Machine-learning estimates, not calculations

[surrogate r²SCAN+rVV10] ScNi2 (111) grown on BAs (110) (remark: this method failed a lab check: work of separation): work of separation W_sep = 2.67 J/m2
[surrogate r²SCAN+rVV10] ZrSi (010) grown on RuO2 (100): work of separation W_sep = 3.4 J/m2
[surrogate r²SCAN+rVV10] ZrSiS (001) grown on Lu2WO6 (001) (remark: this method failed a lab check: work of separation): work of separation W_sep = 0.8 J/m2
[surrogate r²SCAN+rVV10] NdPt2 (100) grown on PtSn (10-10): work of separation W_sep = 2.65 J/m2
[surrogate r²SCAN+rVV10] Zr-terminated SrZrO3 (101) (orthorhombic perovskite type) covered by Y (0001) (remark: this method failed a lab check: a work of adhesion's change between two substrates): work of separation W_sep = 1.73 J/m2
[surrogate r²SCAN+rVV10] ScAl3 (100) grown on NiMnSb (110): work of separation W_sep = 2.4 J/m2
[surrogate r²SCAN+rVV10] KNiF3 (100) grown on cubic C (100): work of separation W_sep = 1.72 J/m2
[surrogate r²SCAN+rVV10] Fe (110) grown on Cu3NbSe4 (110) (remark: this method failed a lab check: work of separation): work of separation W_sep = 1.25 J/m2